Properties predicted by machine learning for possibly hypothetical materials

We ran ML-GW (G0W0 from r2SCAN) on Ac4Te3Rh6O24 [P-421c] and found that its estimated least direct gap with spin-orbit coupling is 2.5 eV.

We ran ML-DFT (r2SCAN) on Y2HfS5 [Pnma] and found that its estimated least direct gap with spin-orbit coupling is 1.6 eV.

When HgN2 [C2/m] is calculated with ML-r2SCAN+rVV10, the estimated least direct gap with spin-orbit coupling is 1.1 eV.

We ran ML-DFT (r2SCAN) on K2YClO6 [Fm-3m] and found that its estimated least direct gap with spin-orbit coupling is 3.0 eV.

We ran ML-hybrid DFT (HSE06) on C4H8Br4STe [P-1] and found that its estimated least direct gap with spin-orbit coupling is 2.6 eV.

When Ge3Mo2Se10O3 [C2] is calculated with ML-GW (G0W0 from r2SCAN), the estimated least direct gap with spin-orbit coupling is 2.2 eV.

We ran ML-hybrid DFT (HSE06) on RaCeO3 [R-3c] and found that its estimated least direct gap with spin-orbit coupling is 3.9 eV.

We ran ML-hybrid DFT (HSE06) on FrCaTi6TlO13 [P1] and found that its estimated least direct gap with spin-orbit coupling is 1.7 eV.

When Y3CuO5 [P63/mmc] is calculated with ML-GW (G0W0 from r2SCAN), the estimated least direct gap with spin-orbit coupling is 3.8 eV.

When BiNb3O9 [C2221] is calculated with ML-hybrid DFT (HSE06), the estimated least direct gap with spin-orbit coupling is 3.7 eV.

We ran ML-r2SCAN+rVV10 on HgBeTe2 [I-42d] and found that its estimated least direct gap with spin-orbit coupling is 1.2 eV.

We ran ML-hybrid DFT (HSE06) on C10H10O8Nb2Sn [P-1] and found that its estimated least direct gap with spin-orbit coupling is 3.5 eV.